1. AlHf3NbSi (C2, monoclinic): ML-DFT (r2SCAN) shear modulus G 92 GPa